Properties predicted by machine learning for materials that may not exist:

According to ML-r2SCAN+rVV10, P-3m1 SnS2 (0001) with a Pm-3m YbPd (110) overlayer (remark: this method failed a lab check) has a separation work of 1.89 J m-2.
At the ML-r2SCAN+rVV10 level, P2_1/m TiS3 (001) with an Im-3m Na (110) overlayer, coincidence cell 3 (remark: this method failed a lab check) shows a separation work of 1.35 J m-2.
At the ML-r2SCAN+rVV10 level, P2_1/c La2Si2O7 (011) with a P6_3/m Si3N4 (10-10) overlayer (remark: this method failed a lab check) shows a separation work of 2.11 J m-2.
According to ML-r2SCAN+rVV10, Fd-3m C(110) on Immm Sr2PdO3(101), fit 2 (remark: this method failed a lab check) has a separation work of 0.80 J m-2.
According to ML-r2SCAN+rVV10, R-3m MgCN2(01-12) on R-3 MgTiO3(01-12) (remark: this method failed a lab check) has a separation work of 0.98 J m-2.
At the ML-r2SCAN+rVV10 level, C2/c Ta6S (001) with a F-43m CdTe (110) overlayer (remark: this method failed a lab check) shows a separation work of 2.09 J m-2.
According to ML-r2SCAN+rVV10, Pm-3m SrTiO3 (100) with a P4_2/mnm ZnF2 (101) overlayer (remark: this method failed a lab check) has a separation work of 1.37 J m-2.
At the ML-r2SCAN+rVV10 level, I4/mmm CsAuCl3 (112) with a Pnma YScO3 (100) overlayer (remark: this method failed a lab check) shows a separation work of 0.61 J m-2.
At the ML-r2SCAN+rVV10 level, P63/mmc WB2(0001) on Pnma SnSe(100) (remark: this method failed a lab check) shows a separation work of 2.44 J m-2.
At the ML-r2SCAN+rVV10 level, Fm-3m NaI (110) with an I4_1/amd TiO2 (112) overlayer, coincidence cell 2 (remark: this method failed a lab check) shows a separation work of 0.36 J m-2.
At the ML-r2SCAN+rVV10 level, C2/m AlWO4 (20-1) with a R-3m NaLuS2 (10-14) overlayer (remark: this method failed a lab check) shows a separation work of 0.59 J m-2.
According to ML-r2SCAN+rVV10, R-3m CuAlO2 (01-12) with a P6_3/mmc Co (0001) overlayer (remark: this method failed a lab check) has a separation work of 1.45 J m-2.
According to ML-r2SCAN+rVV10, R-3m GaGeTe (0001) with a Fm-3m CaSe (100) overlayer (remark: this method failed a lab check) has a separation work of 0.28 J m-2.
According to ML-r2SCAN+rVV10, Fm-3m SnTe (100) with a Pnma Ni2Si (001) overlayer (remark: this method failed a lab check) has a separation work of 1.73 J m-2.
According to ML-r2SCAN+rVV10, Cmcm Ta3N5 (001) with a P-3m1 PtS2 (0001) overlayer (remark: this method failed a lab check) has a separation work of 0.61 J m-2.
At the ML-r2SCAN+rVV10 level, I4/mmm VNi3(101) on R3m InSe(0001) (remark: this method failed a lab check) shows a separation work of 2.04 J m-2.